According to ML-r²SCAN, rhombohedral CdBaS$_2$ (space group R3m) has a r2SCAN band gap before spin-orbit correction of 2.2 eV.
According to ML-r²SCAN, triclinic Pb$_{22}$H$_{24}$N$_4$O$_8$ (space group P$\bar{1}$) has a r2SCAN band gap before spin-orbit correction of 1.8 eV.
According to ML-r²SCAN, monoclinic K(H$_2$SeO$_4$)(HSeO$_4$) (space group P2$_1$/c) has a r2SCAN band gap before spin-orbit correction of 4.5 eV.
At the ML-r²SCAN level, monoclinic Ba$_7$Si$_7$Te$_{14}$Se$_2$ (space group P2/m) shows a r2SCAN band gap before spin-orbit correction of 1.5 eV.
At the ML-r²SCAN level, Na2TaAsN4 (space group I-4) shows a r2SCAN band gap before spin-orbit correction of 3.4 eV.
At the ML-r²SCAN level, triclinic NaZrNbGeC$_2$O$_{11}$ (space group P$\bar{1}$) shows a r2SCAN band gap before spin-orbit correction of 3.5 eV.
According to ML-r²SCAN, rhombohedral KSrCaYTe$_4$ (space group R3m) has a r2SCAN band gap before spin-orbit correction of 1.5 eV.
According to ML-r²SCAN, tetragonal LaSmSc$_2$S$_2$O$_4$ (space group I$\bar{4}$c2) (remark: 4f levels left out) has a r2SCAN band gap before spin-orbit correction of 2.7 eV.
According to ML-r²SCAN, K2Cu4S3 (space group C2/m) has a r2SCAN band gap before spin-orbit correction of 0.2 eV.
According to ML-r²SCAN, monoclinic MgNb$_6$O$_{16}$ (space group Cm) has a r2SCAN band gap before spin-orbit correction of 2.7 eV.
According to ML-r²SCAN, orthorhombic NaTlZrO$_2$S (space group Cmcm) has a r2SCAN band gap before spin-orbit correction of 2.5 eV.
According to ML-r²SCAN, triclinic N$_{23}$H$_{16}$O (space group P$\bar{1}$) has a r2SCAN band gap before spin-orbit correction of 2.0 eV.
At the ML-r²SCAN level, hexagonal ordered Sr$_{0.25}$Ca$_{0.75}$S (space group P6$_3$/mmc) shows a r2SCAN band gap before spin-orbit correction of 2.8 eV.
According to ML-r²SCAN, tetragonal Hg$_2$Mo$_5$Se$_{12}$S$_4$ (space group P4/mmm) has a r2SCAN band gap before spin-orbit correction of 0.9 eV.
According to ML-r²SCAN, monoclinic BeZnS$_2$ (space group Cm) has a r2SCAN band gap before spin-orbit correction of 3.7 eV.
At the ML-r²SCAN level, monoclinic Nd$_2$TiO$_5$ (space group C2/c) (remark: 4f levels left out) shows a r2SCAN band gap before spin-orbit correction of 4.0 eV.